Properties predicted by machine learning for possibly hypothetical materials (not simulated directly)

We ran ML-r²SCAN+rVV10 with HSE06 band edges on Bi(01-12)/single-layer ZrS₃ (remark: this method failed a lab check) and found that its electron Schottky barrier is 0.11 eV.

We ran ML-hybrid DFT (HSE06) on Ca4Bi2Te [I-42d] and found that its high-frequency dielectric constant is 9.5.

We ran ML-DFT (r2SCAN) on GeTeSe glass (atomic ratio Ge:Te:Se = 13:26:61) (remark: a learned potential made the glass) and found that its static relative permittivity εr is 13.8.

We ran ML-r²SCAN+rVV10 on BiInGeSe glass (atomic ratio Bi:In:Ge:Se = 13:9:6:72) (remark: a learned potential made the glass) and found that its mass density is 5.13 g cm⁻³.